At the ML-r2SCAN level, Ca2Pt3ZnGe4 (P-4m2) shows a plasma frequency of 5.14 eV. At the ML-r2SCAN+rVV10 level, Co2CuIn7 (I4/mmm) shows a plasma frequency of 4.13 eV. At the ML-r2SCAN level, BaRhGa2 (P-1) shows a plasma frequency of 2.92 eV. According to ML-r2SCAN+rVV10, Ba5GaI5 (C2/m) has a plasma frequency of 0.45 eV.